Calculated results with some random noise added

m-HfO₂, strontium on the hafnium site neighboring nitrogen on the oxygen site; approximate HSE06 (remark: N_O–Sr_Hf(0) has rearranged away from the named sites; the host may rearrange around N_O–Sr_Hf(0)); trap level Et − Ev (0/+2): 2.1 eV
zinc-blende GaAs [#216], vacant gallium site neighboring beryllium on the gallium site; approximate HSE06 (remark: Be_Ga–v_Ga can rearrange into a lower defect); trap depth Ec − Et (-4/-3): -0.46 eV
β-Ga2O3 [C2/m], C on O's site next to Ti on Ga's site; approximate HSE06 (remark: C_O–Ti_Ga(+6) has rearranged away from the named sites; C_O–Ti_Ga(+6) may not be converged; the host may rearrange around C_O–Ti_Ga(+6); C_O(+5) may not be converged); complex binding energy (Fermi level at the host's own trapped hole's level, isolated defects minus complex): -1.34 eV
4H-SiC [#186], interstitial carbon neighboring aluminum on the silicon site; approximate HSE06; complex binding energy ((Al_{Si}–Cᵢ)⁰ formed from Al_{Si}⁻¹ + Cᵢ⁺¹, isolated defects minus complex): 0.83 eV
hafnon (HfSiO₄), yttrium on the hafnium site neighboring nitrogen on the oxygen site; approximate HSE06 (remark: N_O–Y_Hf(+4) may not be converged; the host may rearrange around N_O–Y_Hf(+4); N_O(+5) may not be converged; the host may rearrange around N_O(+5)); complex binding energy ((N_{O}–Y_{Hf})⁺⁴ formed from N_{O}⁺⁵ + Y_{Hf}⁻¹, isolated defects minus complex): 1.97 eV
2H-WS₂ [#194], vacant sulfur site neighboring oxygen on the sulfur site; approximate HSE06; trap level Et − Ev (-1/0): 1.05 eV
quartz (SiO₂) [#154], vacant oxygen site neighboring sulfur on the oxygen site; approximate HSE06; trap level Et − Ev (-1/0): 7.89 eV
alpha-Al₂O₃ [#167], zirconium on the aluminum site neighboring fluorine on the oxygen site; approximate HSE06; trap level Et − Ev (+1/+2): 5.36 eV
ordered Hf₀.₅Zr₀.₅O₂ [#7], titanium on the hafnium site neighboring nitrogen on the oxygen site, alloy in an ordered configuration; approximate HSE06; trap level Et − Ev (-3/-2): 5.2 eV
wurtzite GaN, lithium on the gallium site neighboring cadmium on the gallium site; approximate HSE06 (remark: the host may rearrange around Cd_Ga–Li_Ga(0)); complex binding energy (neutral defects, isolated defects minus complex): 0.85 eV
diamond cubic Si [Fd-3m], C on Si's site next to interstitial Cr; approximate HSE06; complex binding energy (Fermi level at the conduction band minimum, isolated defects minus complex): 0.39 eV
hexagonal La2O3 [P-3m1], N on O's site; approximate HSE06 (remark: the host may rearrange around N_O(+7); N_O(+7) may not be converged; the host may rearrange around N_O(+5); N_O(+5) may not be converged); trap level Et − Ev (+5/+7): 0.55 eV
wurtzite ZnO, vacant oxygen site neighboring gallium on the zinc site; approximate HSE06; complex binding energy (neutral defects, isolated defects minus complex): -0.99 eV
2H-MoS₂, oxygen on the sulfur site neighboring oxygen on the sulfur site; approximate HSE06; complex binding energy (neutral defects, isolated defects minus complex): -0.28 eV
cubic diamond (C), substitutional magnesium neighboring substitutional arsenic; approximate HSE06; trap level Et − Ev (-1/0): 3.02 eV
monoclinic ZrO₂, calcium on the zirconium site neighboring carbon on the oxygen site; approximate HSE06 (remark: C_O(+6) may not be converged); complex binding energy ((C_{O}–Ca_{Zr})⁺⁴ formed from C_{O}⁺⁶ + Ca_{Zr}⁻², isolated defects minus complex): 3.03 eV
anatase TiO₂ [#141], sodium hopping between interstitial positions, q=+1; approximate r²SCAN; 3D migration energy barrier Em: 0.44 eV
BN [F-43m], Al migration by the interstitial mechanism, zinc-blende, charge +3; approximate r²SCAN; 3D migration energy barrier Em: 3.06 eV
zinc-blende BAs [#216], antimony hopping between interstitial positions, q=+1; approximate HSE06; 3D migration energy barrier Em: 3.09 eV
β-Si₃N₄, hydrogen interstitial neighboring aluminum on the silicon site; approximate HSE06; trap level Et − Ev (-2/0): 3.73 eV
tetragonal SnO [#129], chromium hopping between interstitial positions, q=0, unpaired electrons: 2; approximate r²SCAN (remark: At the lowest form or the saddle a carrier is only weakly bound, and spreads over much of the supercell; If the spin changes on the way, to 4 unpaired electrons, the barrier in r2SCAN in the smaller cell could be as low as 1.52 eV); Em in the (0 0 1) plane: 2 eV
wurtzite BeO [#186], lithium on the beryllium site neighboring fluorine on the oxygen site; approximate HSE06; trap level Et − Ev (-2/0): 8.24 eV
zinc-blende GaP [#216], tungsten hopping between interstitial positions, q=0; approximate r²SCAN (remark: If the spin changes on the way, to 2 unpaired electrons, the barrier in r2SCAN in the smaller cell could be as low as 2.00 eV; If the spin changes on the way, to 4 unpaired electrons, the barrier in r2SCAN could be as low as 1.76 eV; If the spin changes on the way, to 4 unpaired electrons, the barrier in HSE06 could be as low as 1.84 eV); 3D migration energy barrier Em: 2.6 eV
CaF2 [Fm-3m], O on F's site next to Y on Ca's site; approximate HSE06 (remark: the host may rearrange around O_F–Y_Ca(+2); the host may rearrange around O_F(+1)); complex binding energy ((O_{F}–Y_{Ca})⁺² formed from O_{F}⁺¹ + Y_{Ca}⁺¹, isolated defects minus complex): -0.35 eV